Approximate values from a learned model for real and hypothetical materials

The (101) surface plane of orthorhombic TbZnSi in #62 was studied in an ML model of the study of adsorption in HSE06+D4 (starting from r2SCAN's structures), where its energy change on fluorine adsorption using the HSE06 hybrid functional with Grimme's D4 dispersion equals -2.71 eV.
The (001) surface of LaOs2P2 in I4/mmm was studied in ML-r2SCAN meta-GGA, where its energy of hydrogen adsorption with the regularized-restored SCAN (r²SCAN) functional equals -0.36 eV.
The (111) surface plane of tetragonal TaPd12Tl3 in #123 was studied in an ML model of the study of adsorption in HSE06+D4 (starting from r2SCAN+rVV10's structures), where its energy change on hydrogen adsorption using the HSE06 hybrid functional with Grimme's D4 dispersion equals -0.89 eV.
The (10-10) surface plane of hexagonal TiZnCo3Si in #176 was studied in ML-RPBE, where its E_ads(H) from RPBE equals -0.76 eV.
Within ML-BEEF-vdW, on RPBE's structures, the (112) surface plane of triclinic La3HfInS8 in #2 is found to have an energy of adsorption Ead of chlorine at the BEEF-vdW level of -0.46 eV.
Within an ML model of the study of adsorption in HSE06 (starting from r2SCAN's structures), the (010) surface of HfTaC2 in C2/m is found to have a ΔE_ads(HCOO) at the HSE06 level of -2.12 eV.
Within an ML model of the study of adsorption in HSE06+D4 (starting from r2SCAN's structures), the (112) surface plane of tetragonal Pd3In in #139 is found to have an energy of adsorption of OH from the D4-corrected HSE06 hybrid functional of 0.47 eV.
The (011) surface plane of orthorhombic MgCd2As2 in #73 was studied in ML-RPBE, where its E_ads(H) from RPBE equals 0.61 eV.
Within ML-r2SCAN meta-GGA, the (102) surface plane of tetragonal TeNiGe2 in #123 is found to have an energy of fluorine adsorption with the regularized-restored SCAN (r²SCAN) functional of -0.55 eV.
Within ML-RPBE, the (01-18) surface plane of rhombohedral CdIn31P31Te in #160 is found to have a RPBE adsorption energy of OH of 0.07 eV.
Within ML-RPBE, the (012) surface of Na2CuTaSe4 in Fddd is found to have an E_ads(H) from RPBE of 1.19 eV.
The (10-11) surface plane of rhombohedral Y3C2 in #166 was studied in ML-RPBE, where its E_ads(N) from RPBE equals -1.72 eV.
Within ML-RPBE, the (11-20) surface plane of rhombohedral ordered Sc2Te1.5Se1.5 in #160 is found to have an E_ads(H) from RPBE of 0.40 eV.
Within ML-RPBE, the (10-1) surface plane of monoclinic Ti4BN2 in #12 is found to have an E_ads(C) from RPBE of 0.61 eV.
The (112) surface plane of orthorhombic Sn7WO16 in #71 was studied in an ML model of the study of adsorption in HSE06+D4 (starting from r2SCAN's structures), where its energy of adsorption of CO from the D4-corrected HSE06 hybrid functional equals -0.88 eV.
Within ML-r2SCAN meta-GGA, the (01-18) surface plane of rhombohedral Ti4C3In in #166 is found to have an energy of hydrogen adsorption with the regularized-restored SCAN (r²SCAN) functional of -0.99 eV.
The (113) surface of TaPd15Sb4 in P4/mmm was studied in ML-r2SCAN meta-GGA, where its energy of nitrogen adsorption with the regularized-restored SCAN (r²SCAN) functional equals -0.45 eV.
The (100) surface of PtSb4 in P21/c was studied in ML-RPBE, where its E_ads(O) from RPBE equals 1.12 eV.
Within ML-RPBE, the (110) surface plane of cubic AuBe3 in #225 is found to have an E_ads(S) from RPBE of -1.86 eV.
Within ML-RPBE, the (20-1) surface of Co15SiB16 in Cm is found to have an E_ads(Cl) from RPBE of -0.92 eV.
Within ML-RPBE, the (0001) surface plane of rhombohedral Y5N in #166 is found to have a RPBE adsorption energy of COOH of -2.68 eV.
The (110) surface plane of monoclinic ZrGe3O8 in #15 was studied in an ML model of the study of adsorption in HSE06 (starting from r2SCAN's structures), where its ΔE_ads(NH3) at the HSE06 level equals -1.36 eV.
The (021) surface plane of monoclinic Ta2MnMoC3 in #3 was studied in ML-RPBE, where its E_ads(H) from RPBE equals -0.48 eV.
The (001) surface plane of tetragonal LiY4W3 in #139 was studied in ML-RPBE, where its E_ads(S) from RPBE equals -3.37 eV.
The (01-18) surface plane of rhombohedral Y4Te3Sn in #166 was studied in ML-RPBE, where its RPBE adsorption energy of CO equals -0.66 eV.
Within ML-RPBE, the (2-1-12) surface plane of trigonal LiScZrTiTe6 in #149 is found to have a RPBE adsorption energy of CO of -0.59 eV.
Within ML-r2SCAN meta-GGA, the (110) surface plane of tetragonal La2AlWN5 in #107 is found to have an energy of chlorine adsorption with the regularized-restored SCAN (r²SCAN) functional of -1.71 eV.
Within an ML model of the study of adsorption in HSE06 (starting from r2SCAN+rVV10's structures), the (001) surface plane of tetragonal AuAl3Sb2Te2 in #115 is found to have a hybrid-DFT (HSE06) adsorption energy for *O of 1.45 eV.
The (001) surface plane of tetragonal HfSiO4 in #88 was studied in ML-RPBE, where its E_ads(N) from RPBE equals 2.49 eV.
The (111) surface of Ba2Fe2O5 in Fmmm was studied in ML-RPBE, where its RPBE adsorption energy of NH equals 0.69 eV.
Within an ML model of the study of adsorption in HSE06+D4 (starting from r2SCAN's structures), the (121) surface plane of orthorhombic LaAu5Ge2 in #71 is found to have an energy of adsorption of NH3 from the D4-corrected HSE06 hybrid functional of -1.08 eV.
The (100) surface plane of tetragonal Dy9Sb5O5 in #85 was studied in ML-RPBE, where its E_ads(H) from RPBE equals -0.73 eV.